Machine-learning estimates, not calculations

Within surrogate HSE06, a single Sr atom replacing Hf and the Ba_Hf substitutional defect side by side in monoclinic HfO2 (remark: shallow levels aren't counted) is found to have a 0/-2 level relative to the VBM of 1.55 eV.